# Properties predicted by machine learning for materials that may not exist (not simulated directly)

Compound	Symmetry	System	Functional	Remark	Result
Bi2Nd2O7S4W3	Pnma	-	ML-r2SCAN shifted to the HSE06 gap	-	limiting efficiency of a 0.5-micrometre-thick solar cell based on the direct absorption spectrum 20.1 %
O8TiW2	P2_13	-	ML-r2SCAN + spin-orbit coupling	-	hole-band spin splitting 0.84 meV
LaNRb2S11Th5	Pm	-	ML-HSE06 hybrid DFT	-	total magnetic moment per atom 0.000 μB per atom
Cu3Ga5Mo6Zn10	P4/mmm	-	ML-r2SCAN meta-GGA	-	absorptive part ε2 of the interband dielectric function averaged from 800 to 2500 nm 25.5
Ag5AuNi2Ru4	Pmma	-	ML-r2SCAN meta-GGA	-	average volume per atom 14.9 Å³/atom
CaGaSb2	Pbam	-	ML-r2SCAN meta-GGA	-	ρ0λ along the best axis 16.5 ×10⁻¹⁶ Ω m²
FeO3Zr	R-3	-	ML-r2SCAN meta-GGA	-	spontaneous magnetization 0.000 T
Sr3Y2TeO9	P-3m1	-	ML-r2SCAN + spin-orbit coupling	-	magnitude of the conduction-band spin splitting 0.0 meV
Al2Mg6Y	P4/mmm	-	ML-r2SCAN meta-GGA	-	volume-normalized absorption cross section of a small nanosphere in water (700–1350 nm) 2.96 μm²/μm³
NbMnO(PO4)	P-1	-	ML-r2SCAN+U	-	DOS-weighted average phonon frequency ωav 436 cm-1
FeKO3Ru	P2_1/c	-	ML-r2SCAN meta-GGA	-	vib. free energy (298 K) 26 meV per atom
CHf3Sb	Cmcm	-	ML-r2SCAN meta-GGA	-	imaginary part of the dielectric function at 633 nm 17.0
KMnO4	I4_1/a	H(i)	ML-r2SCAN with HSE06 band edges	further charges may be stable	E_CBM - E(+1/0) 1.64 eV
AgZn2GaSe4	I-42m	-	ML-r2SCAN+rVV10 and r2SCAN	-	dimensionless Fröhlich hole–phonon coupling constant 0.66
NiRhPt4	P-1	-	ML-r2SCAN meta-GGA	-	stiffness coefficient c33 375 GPa
Ag2BaIn	P6_3/mmc	-	ML-r2SCAN meta-GGA	-	interband imaginary permittivity ε″ at 0.75 eV 28.1